CuSe2 (001)/Bi2Se3O10 (110) stack by ML-r2SCAN+rVV10 (remark: this method failed a lab check) => work of separation 0.3 J/m²
P21/m TaSe3(001) on P4mm PbTiO3(100) by ML-r2SCAN+rVV10 (remark: this method failed a lab check) => work of separation 0.4 J/m²
BeO (10-10)/AlP (110) stack by ML-r2SCAN+rVV10 (remark: this method failed a lab check) => work of separation 0.7 J/m²
Pm-3m PrB6(111) on C2/c Ba2ZnO3(001) by ML-r2SCAN+rVV10 (remark: this method failed a lab check) => work of separation 1.2 J/m²
PaAs (100)/KSmS2 (10-14) stack by ML-r2SCAN+rVV10 (remark: this method failed a lab check) => work of separation 0.9 J/m²
Sn (101)/AlN (0001)A stack, coincidence cell 3 by ML-r2SCAN+rVV10 (remark: this method failed a lab check) => work of separation 2.0 J/m²
I41/amd Sn(100) on P6/mmm BaAg5(0001) by ML-r2SCAN+rVV10 (remark: this method failed a lab check) => work of separation 1.5 J/m²
C2/m As2Te3(001) on R-3c Al2O3(01-12), fit 2 by ML-r2SCAN+rVV10 (remark: this method failed a lab check) => work of separation 0.4 J/m²